compound  symmetry  theory  hole mass [m_e]
O24 V8 Y7  Cm  ML-DFT (r2SCAN)  7.1
Ag1 Cs1 S4 Y2  Cmcm  ML-r2SCAN+rVV10  0.90